A fitted model's guesses.

[ML-r²SCAN] SrCa2Au in Cmcm, no. 63, interchange of one Ca atom and one Sr atom, charge: 0: energy to exchange two nearby atoms = 0.16 eV
[ML-r2SCAN+U] CuNiHfO4 in Pc, no. 7, interchange of one Ni atom and one Cu atom, charge: 0: energy to exchange two nearby atoms = 0.26 eV
[ML-r²SCAN] MgCdP in Pnma, no. 62, interchange of one Cd atom and one Mg atom, charge: 0: energy to exchange two nearby atoms = 0.31 eV
[ML-r²SCAN] VRu in Cmmm, no. 65, interchange of one Ru atom and one V atom, charge: 0: energy to exchange two nearby atoms = 0.92 eV
[ML-r²SCAN] Sc2NiRhAl4 in Amm2, no. 38, interchange of one Rh atom and one Al atom, charge: 0: energy to exchange two nearby atoms = 1.69 eV
[ML-r2SCAN+rVV10] Na6AlAs3 in P63/m, As and Al on each other's sites, charge: 0: energy to exchange two nearby atoms = 2.30 eV
[ML-r²SCAN] NiPd3 in P4/mmm, no. 123, interchange of one Ni atom and one Pd atom, charge: 0: energy to exchange two nearby atoms = 0.19 eV
[ML-r²SCAN] Nb2Fe3Cu in P-1, no. 2, interchange of one Fe atom and one Nb atom, charge: 0: energy to exchange two nearby atoms = 0.47 eV
[ML-r²SCAN] LaScSi in C2/c, no. 15, interchange of one La atom and one Sc atom, charge: 0: energy to exchange two nearby atoms = 1.33 eV
[ML-r²SCAN] Mn5Si2 in C2/c, no. 15, interchange of one Si atom and one Mn atom, charge: 0: energy to exchange two nearby atoms = 1.36 eV
[ML-r²SCAN] K2MgBeP2 in Ibam, Be and Mg on each other's sites, charge: 0: energy to exchange two nearby atoms = 0.75 eV
[ML-r2SCAN+rVV10] Sr2ZnBi2 in Cmc21, no. 36, interchange of one Sr atom and one Zn atom, charge: 0: energy to exchange two nearby atoms = 2.28 eV
[ML-r²SCAN] CaMg2Ni9 in R-3m, no. 166, interchange of one Ca atom and one Mg atom, charge: 0: energy to exchange two nearby atoms = 0.49 eV
[ML-r2SCAN+rVV10] V3ZnCu2Se9 in I-42m, no. 121, interchange of one Cu atom and one Zn atom, charge: 0: energy to exchange two nearby atoms = 0.11 eV
[ML-r²SCAN] Ir3Ag2 in R-3, no. 148, interchange of one Ir atom and one Ag atom, charge: 0: energy to exchange two nearby atoms = 0.35 eV
[ML-r²SCAN] Tb2MoRu3 in R-3m, no. 166, interchange of one Ru atom and one Tb atom, charge: 0: energy to exchange two nearby atoms = 3.03 eV
[ML-r²SCAN] Sr2YAl2Pt16 in Pmmm, no. 47, interchange of one Pt atom and one Y atom, charge: 0: energy to exchange two nearby atoms = 2.55 eV
[ML-r²SCAN] MgSnAs2 in I-42d, Mg and Sn on each other's sites, charge: 0: energy to exchange two nearby atoms = 0.99 eV
[ML-r²SCAN] LaCu2In in Pmma, no. 51, interchange of one In atom and one Cu atom, charge: 0: energy to exchange two nearby atoms = 0.82 eV
[ML-r²SCAN] WCo2 in Immm, no. 71, interchange of one W atom and one Co atom, charge: 0: energy to exchange two nearby atoms = 1.27 eV
[ML-r²SCAN] In4Ti3O12 in P1, no. 1, interchange of one In atom and one Ti atom, charge: 0: energy to exchange two nearby atoms = 0.42 eV
[ML-r²SCAN] Au8Ga2Si in C2/m, no. 12, interchange of one Ga atom and one Au atom, charge: 0: energy to exchange two nearby atoms = 0.26 eV
[ML-r2SCAN+rVV10] silver indium sulfide in Fd-3m, no. 227, interchange of one S atom and one Ag atom, charge: 0: energy to exchange two nearby atoms = 2.44 eV
[ML-r²SCAN] ordered ScSe0.5S0.5 in P-6m2, no. 187, interchange of one S atom and one Sc atom, charge: 0: energy to exchange two nearby atoms = 7.90 eV